Estimated by a model fitted to DFT

Compound & Theory & Remark & Result \\
\hline
MgTe$_2$(110) covered by Ca$_2$Nb$_2$O$_7$(110) & estimated r²SCAN+rVV10 & - & separation work 0.53 J/m^2 \\
LaAsTe(100) covered by Ag$_3$Sn(100) & estimated r²SCAN+rVV10 & this method failed a lab check: work of separation & separation work 0.85 J/m^2 \\
Ce(001) coating on LiYF$_4$(112) (scheelite type) & estimated r²SCAN+rVV10 & this method failed a lab check: a work of adhesion's change between two substrates & ideal work of separation (W$_{sep}$) 0.79 J/m^2 \\
CaTi$_2$O$_4$(001) covered by VIr$_3$(111) & estimated r²SCAN+rVV10 & - & separation work 2.86 J/m^2 \\